Approximate values from a learned model for possibly hypothetical materials (not calculations).

ML-r2SCAN+rVV10 predicts that bilayer PtNi (remark: this method failed a lab check) has an ideal work of separation of 0.44 J m-2.

ML-r2SCAN+rVV10 gives the Al2PSe2 homobilayer (remark: this method failed a lab check) an ideal work of separation of 0.25 J m-2.

ML-r2SCAN+rVV10 predicts that the GeP2S6 homobilayer (remark: this method failed a lab check) has an ideal work of separation of 0.26 J m-2.

ML-r2SCAN+rVV10 gives the ZrI2 homobilayer (remark: this method failed a lab check) an ideal work of separation of 0.25 J m-2.

ML-r2SCAN+rVV10 predicts that bilayer NbCl3 (remark: this method failed a lab check) has an ideal work of separation of 0.21 J m-2.

ML-r2SCAN+rVV10 gives the RhSe homobilayer (remark: this method failed a lab check) an ideal work of separation of 0.54 J m-2.

ML-r2SCAN+rVV10 gives the InGaS3 homobilayer (remark: this method failed a lab check) an ideal work of separation of 0.26 J m-2.

ML-r2SCAN+rVV10 predicts that the ThNBr homobilayer (remark: this method failed a lab check) has an ideal work of separation of 0.37 J m-2.